Learned estimates of DFT results for known or invented materials (not first-principles results)

tetragonal ordered Mg₀.₈₇₅Zn₀.₁₂₅O [P4/mmm], Mg diffusion via vacancies, ion charge: 2, path: the easiest | ML-r2SCAN+U on a learned potential's paths | migration barrier: 2.01 eV